Estimates from a network trained on simulations for known or invented materials

Task: estimate the ML-DFT (r2SCAN) result for a dilute Fe solute in W (Im-3m).
Answer: enthalpy of dissolution of the solute from its elemental form 0.96 eV

Task: estimate the ML-DFT (r2SCAN) result for Ba as a dilute alloying solute in hafnium metal (P6_3/mmc).
Answer: enthalpy of dissolution of the solute from its elemental form 3.07 eV

Q: What does ML-DFT (r2SCAN) give for a dilute In solute in Au (P63/mmc)?
A: The enthalpy of dissolution of the solute from its elemental form is -0.56 eV.

Q: What does ML-DFT (r2SCAN) give for Si as a dilute alloying solute in elemental ruthenium (P6_3/mmc)?
A: The enthalpy of dissolution of the solute from its elemental form is -0.48 eV.

Task: estimate the ML-DFT (r2SCAN) result for Ni as a dilute alloying solute in zirconium (P6/mmm).
Answer: enthalpy of dissolution of the solute from its elemental form 0.53 eV

Q: What does ML-DFT (r2SCAN) give for Ta as a dilute alloying solute in metallic silver (P6_3/mmc)?
A: The enthalpy of dissolution of the solute from its elemental form is 2.20 eV.

Q: What does ML-DFT (r2SCAN) give for a dilute Rh solute in V (Im-3m)?
A: The enthalpy of dissolution of the solute from its elemental form is -1.70 eV.

Task: estimate the ML-r²SCAN+rVV10 result for Rh as a dilute alloying solute in elemental antimony (R-3m).
Answer: enthalpy of dissolution of the solute from its elemental form 0.23 eV

Q: What does ML-DFT (r2SCAN) give for P as a dilute alloying solute in elemental iron (P4_132)?
A: The enthalpy of dissolution of the solute from its elemental form is -0.75 eV.

Task: estimate the ML-DFT (r2SCAN) result for a dilute La solute in Al (P63/mmc).
Answer: enthalpy of dissolution of the solute from its elemental form 0.24 eV

Task: estimate the ML-DFT (r2SCAN) result for a dilute Al solute in Rh (Fm-3m).
Answer: enthalpy of dissolution of the solute from its elemental form -2.01 eV